Estimates for ideal, clean interfaces

[surrogate r2SCAN+rVV10] V₆Si₅(011) with a SrSn₂As₂(0001) overlayer: work of separation = 1.29 J/m²